Approximate values from a learned model for materials that may not exist:

Compound, Symmetry, Theory, Average electron effective mass [m₀]
Ba3NiOs2O9, "P-3m1, #164", ML-r2SCAN+U, 4.2
CaZnMo2O8, "I-4, #82", ML-r2SCAN meta-GGA, 2.30
K3Pr4Gd2Cl12, "C2/m, #12", ML-r2SCAN meta-GGA, 4.1
Ba2Au2ThS5, C2/m, ML-r2SCAN meta-GGA, 0.65
Rb3LiU3S8, "P-1, #2", ML-r2SCAN+rVV10, 6.3
AlInSnSe5, P1, ML-r2SCAN+rVV10, 0.32
C2H7BaO8P, P21/c, ML-r2SCAN+rVV10, 9.0
LiYV2O6, "P42/nmc, #137", ML-HSE06 + spin-orbit coupling, 1.25
CaTaSiO4N, "C2/c, #15", ML-r2SCAN meta-GGA, 1.00
Pt3V(PO4)4, "P4/mmm, #123", ML-r2SCAN+U, 3.4
germanium diiodide (GeI2), "P63mc, #186", ML-r2SCAN+rVV10, 0.35
CaIrF6, P2, ML-r2SCAN meta-GGA, 23.7